ML estimates for real and hypothetical materials

At the ML-r2SCAN+rVV10 with HSE06 band edges level, BiAlO3(11-20) on top of HfS3(001) shows a hole barrier from BiAlO3 into HfS3 of -0.58 eV.
According to ML-r2SCAN+rVV10 with HSE06 band edges, RbO(001) on top of CaZn2P2(0001) has a hole barrier from RbO into CaZn2P2 of 0.50 eV.
At the ML-r2SCAN+rVV10 with HSE06 band edges level, Pnnm RuP2(010) on Pm-3m BaSnO3(110), fit 2 shows a hole barrier from RuP2 into BaSnO3 of 1.97 eV.
According to ML-r2SCAN+rVV10 with HSE06 band edges, P63/mmc K3As(0001) on P63mc InN(0001)A has a hole barrier from K3As into InN of 0.65 eV.
According to ML-r2SCAN+rVV10 with HSE06 band edges, KPrO2(0001) on top of ZnGeAs2(100) (remark: 4f levels left out) has a hole barrier from KPrO2 into ZnGeAs2 of -0.24 eV.
According to ML-r2SCAN+rVV10 with HSE06 band edges, BaCu2O2(001) on top of Ge(111), coincidence cell 2 has a hole barrier from BaCu2O2 into Ge of -1.35 eV.
According to ML-r2SCAN+rVV10 with HSE06 band edges, F-43m BAs(110) on Fm-3m PbSe(111) has a hole barrier from BAs into PbSe of -0.68 eV.
According to ML-r2SCAN+rVV10 with HSE06 band edges, cubic C(100) on top of Ca4Sb2O(001) has a hole barrier from C into Ca4Sb2O of -0.82 eV.
According to ML-r2SCAN+rVV10 with HSE06 band edges, AlN(11-20) on top of BaB2O4(11-20) has a hole barrier from AlN into BaB2O4 of 1.67 eV.
At the ML-r2SCAN+rVV10 with HSE06 band edges level, BaCO3(001) on top of CuInS2(110), coincidence cell 2 shows a hole barrier from BaCO3 into CuInS2 of -2.06 eV.
According to ML-r2SCAN+rVV10 with HSE06 band edges, RbO(001) on top of cubic ZnS(110) has a hole barrier from RbO into ZnS of 2.74 eV.
At the ML-r2SCAN+rVV10 with HSE06 band edges level, Li2CN2(101) on top of monoclinic ZrO2(110) shows a hole barrier from Li2CN2 into ZrO2 of 1.09 eV.
At the ML-r2SCAN+rVV10 with HSE06 band edges level, TaBO4(110) on top of Cu2ZnSnS4(100) shows a hole barrier from TaBO4 into Cu2ZnSnS4 of -3.15 eV.
At the ML-r2SCAN+rVV10 with HSE06 band edges level, BaNb2O6(010) on top of ZnSiO3(100) shows a hole barrier from BaNb2O6 into ZnSiO3 of 0.09 eV.
At the ML-r2SCAN+rVV10 with HSE06 band edges level, CaZrO3(010) on top of InGaN2(100) [wurtzite (11-20)] shows a hole barrier from CaZrO3 into InGaN2 of -1.85 eV.
At the ML-r2SCAN+rVV10 with HSE06 band edges level, ZrS2(0001) on top of Ca2GeO4(101) shows a hole barrier from ZrS2 into Ca2GeO4 of -0.33 eV.